Approximate values: calculated results with some random noise added.

For the electron barrier for RuAl(110) deposited on SrMg<sub>2</sub>Sb<sub>2</sub>(0001) (remark: this method failed a lab check: a barrier's change between two metals on one substrate), the approximate r2SCAN+rVV10 with HSE06 band edges value is about 0.66 eV.
For Ti on Mg's site next to a vacancy of Mg in MgO (Fm-3m), the approximate PBE0 binding energy (positive if they attract) (Ti_Mg(+2) + v_Mg(0) → Ti_Mg–v_Mg(+2)) is 0.27 eV.
The approximate r2SCAN meta-GGA prediction for the binding energy (positive if they attract) (B_C(-1) + Mg_C(0) → B_C–Mg_C(-1)) of the boron–magnesium complex (B<sub>C</sub>–Mg<sub>C</sub>) in diamond (carbon) is 0.26 eV.
If you need the shift of the electron barrier for the P-on-Ge defect in atomic layer 5 (site 3, next to 2 Ge and 2 Si atoms) of the Si<sub>0.5</sub>Ge<sub>0.5</sub>/amorphous Ti<sub>0.50</sub>(Si,Ge)0.50 junction, sample 22, approximate r2SCAN (VASP, unrelaxed, k points: 4) gives about -0.77 eV.
Within approximate PBE0, the transition level above valence band (0/-2) for Ga on Mg's site next to Ga on Mg's site in MgO (Fm-3m) comes to 6.50 eV.
In the approximate HSE06 (VASP, unrelaxed) description of Al for Si in plane 3 (site 1, with 3 Ge and 1 Si as neighbours) at a contact of amorphous Ti0.50(Si,Ge)0.50 on Si0.5Ge0.5, sample 4, the shift of the electron barrier is about 0.51 eV.
